Please note that all values here are machine-learned estimates of the indicated method's results, not actual calculations or measurements. Some random noise has been added.

What does ML-predicted r2SCAN give for the segregation energy per atom (most stable interface position minus a position inside the semiconductor) of the PdGe/Si(111) heterointerface hosting the Al_i defect (remark: an idealized interface)? -2.2 eV.
With the ML-predicted r2SCAN functional, the segregation energy (minimum dopant energy over interface sites minus its energy within the semiconductor) for NbC (rock salt) on Si(001) with a single C atom replacing Si at the interface (remark: an idealized interface) works out to about -1.0 eV.
Estimated segregation energy per atom (most stable interface position minus a position inside the semiconductor) for one Nb atom in an interstitial position at the boundary between Si(110) and a film of PtAl2 (relaxed from COD 9009032) (remark: an idealized interface) (ML-predicted r2SCAN): about -2.61 eV.
Note on an extra C atom between lattice sites at the plane of contact between TaPd3 and Ge(111) (remark: an idealized interface): segregation energy per dopant atom with ML-predicted r2SCAN is -1.84 eV.
The ML-predicted r2SCAN best-site segregation energy (interface minus semiconductor interior) for the B_i defect at the Si(001) face beneath a layer of ZrOs (relaxed from COD 1523503) (remark: an idealized interface) is -3.3 eV.
According to ML-predicted r2SCAN, the segregation energy (final minus initial energy as the dopant leaves the semiconductor interior for the best interface site) for an extra Na atom between lattice sites at the interface between amorphous Ta0.6Si0.4O2.3 and Si(001) (remark: an idealized interface; a learned potential made the glass) equals -3.0 eV.
When a substitutional Te atom in the interfacial region of NiSi2/Ge(110) (remark: an idealized interface) is treated with ML-predicted r2SCAN, the energy of segregation (dopant at the optimal interface site minus dopant in the semiconductor) is -1.53 eV.
The ML-predicted r2SCAN value of the interface segregation energy for the Pt_i defect at the buried interface of amorphous Zr0.7La0.3O1.85-covered Si(001) (remark: an idealized interface; a learned potential made the glass) is -0.1 eV.
For the dopant segregation energy (best interface site relative to the semiconductor interior, negative if the interface is preferred) for one N atom in place of a host Si atom sitting between the Sc3Si5 film and the Si(001) surface (remark: an idealized interface), the ML-predicted r2SCAN value is -3.3 eV.
Modelling Mg on SiGe(001) with one As atom in place of a host Si atom at the interface (remark: an idealized interface) with ML-predicted r2SCAN, one finds that the interfacial segregation energy (energy at the preferred interface site, taking the semiconductor interior as zero) is -2.8 eV.
The value we adopt for the ML-predicted r2SCAN segregation energy (dopant energy at the best interface site minus that inside the semiconductor) of Co at an interstitial site at the buried interface of CaSi-covered Si(110) (remark: an idealized interface) is -1.57 eV.
